Values estimated by a neural network for known or invented materials (not calculations):

crystal  functional  remark  result
In0.75Al0.25As/InP on GaAs0.75Sb0.25(001)  ML-HSE06+SOC  this method failed a lab check  CBO (InP relative to In0.75Al0.25As) 0.1 eV
amorphous Si0.64Al0.2Zr0.13B0.03ON0.59  ML-r2SCAN  a learned potential made the glass  static relative permittivity 8